{"compound": "In0.6875Ga0.3125As/Al0.3125Ga0.6875As0.4375Sb0.5625 on GaSb(001)", "method": "ML-HSE06+SOC", "remark": "this method failed a lab check", "electron barrier from the first layer into the second [eV]": 0.76}
{"compound": "In0.625Al0.375As0.5625P0.4375–CdS heterointerface, coherently strained to (001)-oriented Hg0.25Zn0.75Se", "method": "ML-HSE06+SOC", "remark": "this method failed a lab check", "electron barrier from the first layer into the second [eV]": -0.65}
{"compound": "CdSe1−xTex (x = 0.8125)–HgxCd1−xTe (x = 0.1875) heterointerface, coherently strained to (001)-oriented CdTe", "method": "ML-HSE06+SOC", "remark": "this method failed a lab check", "electron barrier from the first layer into the second [eV]": -0.07}
{"compound": "AlxGa1−xN (x = 0.875)–InxAl1−xN (x = 0.375) heterointerface, coherently strained to (10−10)-oriented GaN", "method": "ML-HSE06+SOC", "remark": "this method failed a lab check", "electron barrier from the first layer into the second [eV]": -1.29}
{"compound": "In0.125Al0.6875Ga0.1875Sb–AlxGa1−xSb (x = 0.0625) heterointerface, coherently strained to (001)-oriented In0.125Al0.875Sb", "method": "ML-HSE06+SOC", "remark": "this method failed a lab check", "electron barrier from the first layer into the second [eV]": -0.60}
{"compound": "AlxGa1−xAs (x = 0.125)–AlAs1−xSbx (x = 0.375) heterointerface, coherently strained to (001)-oriented GaAs", "method": "ML-HSE06+SOC", "remark": "this method failed a lab check", "electron barrier from the first layer into the second [eV]": -0.05}
{"compound": "InxGa1−xAs (x = 0.9375)–CdSe heterointerface, coherently strained to (110)-oriented AlAs", "method": "ML-HSE06+SOC", "remark": "this method failed a lab check", "electron barrier from the first layer into the second [eV]": 0.01}
{"compound": "InxGa1−xAs (x = 0.25)–In0.1875Al0.8125As0.875Sb0.125 heterointerface, coherently strained to (001)-oriented InP", "method": "ML-HSE06+SOC", "remark": "this method failed a lab check", "electron barrier from the first layer into the second [eV]": 0.77}
{"compound": "InxGa1−xP (x = 0.3125)–Si0.28125Ge0.59375Sn0.125 heterointerface, coherently strained to (001)-oriented GaAs", "method": "ML-HSE06+SOC", "remark": "this method failed a lab check", "electron barrier from the first layer into the second [eV]": -0.22}
{"compound": "In0.0625Al0.9375As0.3125P0.6875–In0.125Al0.375Ga0.5As0.75Sb0.25 heterointerface, coherently strained to (110)-oriented InP", "method": "ML-HSE06+SOC", "remark": "this method failed a lab check", "electron barrier from the first layer into the second [eV]": 0.14}
{"compound": "GaAs0.375Sb0.625/CdS0.0625Se0.9375 on GaAs(001)", "method": "ML-HSE06+SOC", "remark": "this method failed a lab check", "electron barrier from the first layer into the second [eV]": -0.76}
{"compound": "In0.4375Al0.125Ga0.4375P–GaAs heterointerface, coherently strained to (110)-oriented AlP", "method": "ML-HSE06+SOC", "remark": "this method failed a lab check", "electron barrier from the first layer into the second [eV]": 0.07}
{"compound": "In0.1875Al0.8125As0.625P0.375–GaAs1−xPx (x = 0.5625) heterointerface, coherently strained to (001)-oriented GaAs", "method": "ML-HSE06+SOC", "remark": "this method failed a lab check", "electron barrier from the first layer into the second [eV]": 0.16}
{"compound": "InxGa1−xAs (x = 0.5)–InxAl1−xAs (x = 0.125) heterointerface, coherently strained to (110)-oriented InP", "method": "ML-HSE06+SOC", "remark": "this method failed a lab check", "electron barrier from the first layer into the second [eV]": 0.79}
{"compound": "Si1−xGex (x = 0.75)–Si1−xGex (x = 0.9375) heterointerface, coherently strained to (001)-oriented Si0.75Ge0.25", "method": "ML-HSE06+SOC", "remark": "this method failed a lab check", "electron barrier from the first layer into the second [eV]": 0.08}
{"compound": "In0.3125Ga0.6875As0.125Sb0.875/CdS on InP(001)", "method": "ML-HSE06+SOC", "remark": "this method failed a lab check", "electron barrier from the first layer into the second [eV]": -0.51}